Task: estimate the ML-DFT-r2SCAN result for SrCaZn2O2Te2 (P3m1).
Answer: hole mass 0.6 m_e